At the ML-r2SCAN+rVV10 with HSE06 band edges level, SnSe(100) [Pnma] covered by tetragonal Ti<sub>5</sub>Si<sub>4</sub>(001) (remark: this method failed a lab check) shows an E<sub>c</sub> − E<sub>F</sub> at the interface of 0.17 eV.
At the ML-r2SCAN+rVV10 with HSE06 band edges level, trigonal La<sub>2</sub>O<sub>2</sub>Se(01-11) covered by rhombohedral Pt<sub>2</sub>Te<sub>3</sub>(0001) (remark: this method failed a lab check) shows an E<sub>c</sub> − E<sub>F</sub> at the interface of 2.48 eV.
At the ML-r2SCAN+rVV10 with HSE06 band edges level, trigonal SiO<sub>2</sub>(10-10) covered by cubic NbN(100) (remark: this method failed a lab check) shows an E<sub>c</sub> − E<sub>F</sub> at the interface of 3.29 eV.
At the ML-r2SCAN+rVV10 with HSE06 band edges level, trigonal Ge<sub>2</sub>Sb<sub>2</sub>Te<sub>5</sub>(0001) covered by orthorhombic Co<sub>2</sub>Si(100) (remark: this method failed a lab check) shows an E<sub>c</sub> − E<sub>F</sub> at the interface of 0.10 eV.
According to ML-r2SCAN+rVV10 with HSE06 band edges, orthorhombic PbBr<sub>2</sub>(001) covered by hexagonal Ti(10-10) (remark: this method failed a lab check) has an E<sub>c</sub> − E<sub>F</sub> at the interface of 0.62 eV.
At the ML-r2SCAN+rVV10 with HSE06 band edges level, rocksaline MgMoN<sub>2</sub>(0001) covered by B2 PrMg(111) (remark: this method failed a lab check; 4f levels left out) shows an E<sub>c</sub> − E<sub>F</sub> at the interface of 1.12 eV.
At the ML-r2SCAN+rVV10 with HSE06 band edges level, cubic SrS(100) covered by B<sub>27</sub>-TiB(101) (remark: this method failed a lab check) shows an E<sub>c</sub> − E<sub>F</sub> at the interface of 0.29 eV.
At the ML-r2SCAN+rVV10 with HSE06 band edges level, cubic BeS(110) covered by orthorhombic BaAg<sub>2</sub>(011) (remark: this method failed a lab check) shows an E<sub>c</sub> − E<sub>F</sub> at the interface of 0.84 eV.
At the ML-r2SCAN+rVV10 with HSE06 band edges level, trigonal CaMg<sub>2</sub>N<sub>2</sub>(10-11) covered by rhombohedral LiPb(11-20) (remark: this method failed a lab check) shows an E<sub>c</sub> − E<sub>F</sub> at the interface of 2.04 eV.
According to ML-r2SCAN+rVV10 with HSE06 band edges, cubic BaO(100) covered by α-Al(110) (remark: this method failed a lab check) has an E<sub>c</sub> − E<sub>F</sub> at the interface of 0.08 eV.
At the ML-r2SCAN+rVV10 with HSE06 band edges level, monoclinic Bi<sub>2</sub>In<sub>4</sub>S<sub>9</sub>(001) covered by monoclinic TaAs<sub>2</sub>(20-1) (remark: this method failed a lab check) shows an E<sub>c</sub> − E<sub>F</sub> at the interface of 0.71 eV.
According to ML-r2SCAN+rVV10 with HSE06 band edges, orthorhombic BaCl<sub>2</sub>(100) covered by hexagonal MnSb(10-10) (remark: this method failed a lab check) has an E<sub>c</sub> − E<sub>F</sub> at the interface of 2.33 eV.
According to ML-r2SCAN+rVV10 with HSE06 band edges, monoclinic ZrO<sub>2</sub>(110) covered by hexagonal Cd(10-10) (remark: this method failed a lab check) has an E<sub>c</sub> − E<sub>F</sub> at the interface of 1.48 eV.
At the ML-r2SCAN+rVV10 with HSE06 band edges level, cubic AlSb(100) covered by L12 Ni<sub>3</sub>Si(110), lattice match 2 (remark: this method failed a lab check) shows an E<sub>c</sub> − E<sub>F</sub> at the interface of 1.10 eV.
At the ML-r2SCAN+rVV10 with HSE06 band edges level, cubic RuGe(100) covered by body-centered tetragonal In(001) (remark: this method failed a lab check) shows an E<sub>c</sub> − E<sub>F</sub> at the interface of 0.28 eV.
At the ML-r2SCAN+rVV10 with HSE06 band edges level, trigonal GaPO<sub>4</sub>(10-12) covered by face-centered cubic Ag(111), lattice match 2 (remark: this method failed a lab check) shows an E<sub>c</sub> − E<sub>F</sub> at the interface of 2.74 eV.
According to ML-r2SCAN+rVV10 with HSE06 band edges, rhombohedral Te<sub>4</sub>O<sub>9</sub>(0001) covered by face-centered cubic Ag(111) (remark: this method failed a lab check) has an E<sub>c</sub> − E<sub>F</sub> at the interface of 0.31 eV.
According to ML-r2SCAN+rVV10 with HSE06 band edges, Cmcm TiSi2(001) on Pnma AlO2H(100) (remark: this method failed a lab check) has an E<sub>c</sub> − E<sub>F</sub> at the interface of 3.46 eV.
According to ML-r2SCAN+rVV10 with HSE06 band edges, L-Mg<sub>2</sub>NF(001) covered by α-Al(111) (remark: this method failed a lab check) has an E<sub>c</sub> − E<sub>F</sub> at the interface of 1.16 eV.
According to ML-r2SCAN+rVV10 with HSE06 band edges, Im-3m Nb(110) on P21/c La2SiO5(100) (remark: this method failed a lab check) has an E<sub>c</sub> − E<sub>F</sub> at the interface of 1.70 eV.
According to ML-r2SCAN+rVV10 with HSE06 band edges, cubic NaCl(100) covered by β-Mo<sub>2</sub>N(001) (remark: this method failed a lab check) has an E<sub>c</sub> − E<sub>F</sub> at the interface of 1.43 eV.
According to ML-r2SCAN+rVV10 with HSE06 band edges, rhombohedral GeTe(11-20) covered by trigonal Sb<sub>2</sub>Te(0001), lattice match 2 (remark: this method failed a lab check) has an E<sub>c</sub> − E<sub>F</sub> at the interface of 0.47 eV.
According to ML-r2SCAN+rVV10 with HSE06 band edges, rhombohedral InSe(0001) covered by hexagonal La(0001) (remark: this method failed a lab check) has an E<sub>c</sub> − E<sub>F</sub> at the interface of 0.70 eV.
At the ML-r2SCAN+rVV10 with HSE06 band edges level, tetragonal ZnGa<sub>2</sub>Te<sub>4</sub>(100) covered by fcc Co(100) (remark: this method failed a lab check) shows an E<sub>c</sub> − E<sub>F</sub> at the interface of 1.25 eV.